Estimates, from a fitted model

Columns: ML-estimated stiffness coefficient C12 [GPa]; ML-estimated Debye temperature [K]; ML-estimated hardness [GPa]; ML-estimated modulus of elasticity [GPa]; ML-estimated enthalpy of formation [eV/atom]
Mo0.95Ti0.05, 159 448 3.36 320 -0.03
Fm-3m Ni0.9977Bi0.0023, 155 463 1.06 220 -0.01
Mn3Sc2(GeO4)3, 113 541 9.1 170 -2.54
Fm-3m Fe0.752In0.188O, 123 428 5.9 140 -1.53
Mg0.9Ir0.1, 33.8 341 2.63 70 -0.13
Zr(TeSe4)2, 13.3 173 1.29 35 -0.42
Ca3Ge, 19.3 297 1.85 47 -0.51
Sr0.85Ca0.15N2O6, 28.4 298 1.06 33 -1.14